# Learned estimates of DFT results for real and hypothetical materials

* monoclinic Sr6Ga2TiO12 [C2/m]: ML-r2SCAN shifted to the HSE06 gap long-wavelength Δn 0.26
* orthorhombic AlSnO(BO3) [Pnma]: ML-r²SCAN infrared intensity sum 7104 km/mol
* ZnNi3Pt2 [Cmmm]: ML-r²SCAN max. atomic moment 0.7 μ_B
* tetragonal NaScO2 [I4_1/amd]: ML-r²SCAN vibrational free energy at 100 K 60 meV atom⁻¹
* monoclinic Cu4Ag2Au5 [C2/m]: ML-r²SCAN bulk/shear modulus ratio 4.8
* orthorhombic Y4Sb3Se [Cmmm]: ML-r2SCAN+rVV10 reflectivity for light of wavelength 550 nm 36 %
* tetragonal Ga5CoSe4 [I4/mmm]: ML-r2SCAN+rVV10 interband part of Im ε(ω) at a photon energy of 0.5 eV 20
* triclinic Rb7Mo3O13 [P-1]: ML-r2SCAN+U net magnetization 0.02 μB per atom
* TaCo3Ru4 [Im-3m]: ML-r²SCAN modulus of elasticity in tension 279 GPa
* Y2Au3Ga5 [Cmc21]: ML-r²SCAN ρ0λ along the best axis 14 ×10⁻¹⁶ Ω m²
* monoclinic Y2V4GaNi2 [C2/m]: ML-r²SCAN 12 component of the elastic stiffness tensor in Voigt notation 74 GPa
* tetragonal La3Y2Co5MoAu3 [P-42m]: ML-r²SCAN solar absorptance αs (opaque) 41 %